Properties predicted by machine learning for known or invented materials (not first-principles results):

monoclinic SiSe₂ (silicon(IV) selenide) (No. 14), nitrogen-for-selenium substitution
functional: ML-r2SCAN+rVV10 with HSE06 band edges
remark: further charges may be stable
transition level ε(0/1-) measured from the VBM: 0.85 eV

BaSnTeSe (P4/nmm), Ba vacancy
functional: ML-r2SCAN with HSE06 band edges
remark: further charges may be stable
transition level ε(0/1-) measured from the VBM: 0.00 eV

monoclinic ordered Ba₀.₅Sr₀.₅TaCuS₄ (No. 11), nitrogen-for-sulfur substitution
functional: ML-r2SCAN+rVV10 with HSE06 band edges
remark: further charges may be stable
transition level ε(0/1-) measured from the VBM: 0.54 eV

Zn2Si2As3P (C2), Al on Si's site
functional: ML-DD-RSH-CAM
remark: further charges may be stable
transition level ε(0/1-) measured from the VBM: 0.01 eV

tetragonal ordered Zn₀.₅Mg₀.₅Se (No. 122), zinc-on-selenium antisite defect
functional: ML-DD-RSH-CAM
remark: further charges may be stable
transition level ε(0/1-) measured from the VBM: 3.42 eV

orthorhombic BaAs₂Te₄ (No. 43), arsenic vacancy defect
functional: ML-r2SCAN with HSE06 band edges
remark: further charges may be stable
transition level ε(0/1-) measured from the VBM: 0.53 eV

orthorhombic NaAlSeS (No. 24), sulfur-on-sodium antisite defect
functional: ML-DFT-HSE06
remark: further charges may be stable
transition level ε(0/1-) measured from the VBM: 1.30 eV

tetragonal LiBO₂ (lithium metaborate) (No. 122), yttrium-for-lithium substitution
functional: ML-r2SCAN with HSE06 band edges
remark: further charges may be stable
transition level ε(0/1-) measured from the VBM: 7.65 eV

tetragonal SrHfP₂ (No. 122), carbon-for-phosphorus substitution
functional: ML-DFT-HSE06
remark: further charges may be stable
transition level ε(0/1-) measured from the VBM: 0.43 eV

cubic ZnSe (zinc monoselenide) (No. 216), nitrogen-for-selenium substitution
functional: ML-DFT-HSE06
remark: further charges may be stable
transition level ε(0/1-) measured from the VBM: 0.08 eV

trigonal BaBi₂O₆ (No. 162), hafnium-for-bismuth substitution
functional: ML-DFT-HSE06
remark: further charges may be stable
transition level ε(0/1-) measured from the VBM: 1.32 eV

tetragonal AgCd₂AlS₄ (No. 121), lithium-for-cadmium substitution
functional: ML-DFT-HSE06
remark: further charges may be stable
transition level ε(0/1-) measured from the VBM: 0.31 eV

monoclinic Hf₂Se₅ (No. 11), selenium-on-hafnium antisite defect
functional: ML-DFT-HSE06
remark: further charges may be stable
transition level ε(0/1-) measured from the VBM: 0.75 eV

monoclinic Be₂Ta₂O₇ (No. 12), chlorine-for-oxygen substitution
functional: ML-DFT-HSE06
remark: further charges may be stable
transition level ε(0/1-) measured from the VBM: 4.86 eV

BaS3 (P-421m), P on S's site
functional: ML-DD-RSH-CAM
remark: further charges may be stable
transition level ε(0/1-) measured from the VBM: 1.38 eV

rhombohedral CdAlSbTe (No. 160), chromium-for-aluminum substitution
functional: ML-r2SCAN+rVV10 with HSE06 band edges
remark: further charges may be stable
transition level ε(0/1-) measured from the VBM: 0.82 eV

monoclinic C₁₆H₁₄ClNO (No. 4), oxygen vacancy defect
functional: ML-r2SCAN with HSE06 band edges
remark: further charges may be stable
transition level ε(0/1-) measured from the VBM: 3.66 eV

monoclinic Li₄MgTeO₆ (No. 5), magnesium-on-tellurium antisite defect
functional: ML-r2SCAN with HSE06 band edges
remark: further charges may be stable
transition level ε(0/1-) measured from the VBM: 1.54 eV

ZnCl2 (Ibam), Hf on Zn's site
functional: ML-r2SCAN+rVV10 with HSE06 band edges
remark: further charges may be stable
transition level ε(0/1-) measured from the VBM: 5.47 eV

rhombohedral BaMg₃(CO₃)₄ (No. 155), nitrogen-for-oxygen substitution
functional: ML-r2SCAN with HSE06 band edges
remark: further charges may be stable
transition level ε(0/1-) measured from the VBM: 2.76 eV

monoclinic ordered RbErMgTe₁.₅S₁.₅ (No. 5), rubidium vacancy defect
functional: ML-r2SCAN+rVV10 with HSE06 band edges
remark: further charges may be stable; 4f levels left out
transition level ε(0/1-) measured from the VBM: 0.25 eV

orthorhombic CsSbSe₂ (No. 61), antimony-on-selenium antisite defect
functional: ML-DD-RSH-CAM
remark: further charges may be stable
transition level ε(0/1-) measured from the VBM: 1.14 eV

tetragonal BaAc₄P₄S (No. 87), barium vacancy defect
functional: ML-DFT-HSE06
remark: further charges may be stable
transition level ε(0/1-) measured from the VBM: 0.10 eV

orthorhombic LaAlO₃ (lanthanum aluminium oxide) (No. 63), gold-for-lanthanum substitution
functional: ML-r2SCAN with HSE06 band edges
remark: further charges may be stable
transition level ε(0/1-) measured from the VBM: 2.39 eV

hexagonal Ag₂HfF₆ (No. 189), lutetium-for-hafnium substitution
functional: ML-r2SCAN with HSE06 band edges
remark: further charges may be stable
transition level ε(0/1-) measured from the VBM: 1.86 eV

Ca2GeO4 (P21/c), O vacancy
functional: ML-r2SCAN with HSE06 band edges
remark: further charges may be stable
transition level ε(0/1-) measured from the VBM: 5.28 eV

tetragonal BaCd₃Po₄ (No. 121), strontium-for-barium substitution
functional: ML-r2SCAN+rVV10 with HSE06 band edges
remark: further charges may be stable
transition level ε(0/1-) measured from the VBM: 1.12 eV

monoclinic AlReO₄ (No. 13), rhenium-on-aluminum antisite defect
functional: ML-DD-RSH-CAM
remark: further charges may be stable
transition level ε(0/1-) measured from the VBM: 2.03 eV

alpha-dicalcium diphosphate, native phosphorus interstitial
functional: ML-r2SCAN with HSE06 band edges
remark: further charges may be stable
transition level ε(0/1-) measured from the VBM: 4.32 eV

cubic KMgF₃ (potassium trifluoromagnesate) (No. 221), lithium-for-magnesium substitution
functional: ML-DD-RSH-CAM
remark: further charges may be stable
transition level ε(0/1-) measured from the VBM: 3.69 eV

Ga3O3P (R-3m), P on Ga's site
functional: ML-r2SCAN with HSE06 band edges
remark: further charges may be stable
transition level ε(0/1-) measured from the VBM: 2.25 eV

triclinic ordered Hf₀.₂₅Zr₀.₇₅O₂ (No. 1), manganese-for-hafnium substitution
functional: ML-r2SCAN with HSE06 band edges
remark: further charges may be stable
transition level ε(0/1-) measured from the VBM: 2.19 eV